Surrogate-model predictions for possibly hypothetical materials.

With ML-r2SCAN meta-GGA, we obtain for P in hcp Co at 700 K a grain boundary segregation free energy of -0.8 eV.
With ML-r2SCAN meta-GGA, we obtain for Cu with Sc in solid solution (550 K) a grain boundary segregation free energy of -0.8 eV.
With ML-r2SCAN meta-GGA, we obtain for Sb in Cu at 800 K a grain boundary segregation free energy of -0.7 eV.
Calculations on Ru with Co in solid solution (400 K) with ML-r2SCAN meta-GGA yield a grain boundary segregation free energy of -0.3 eV.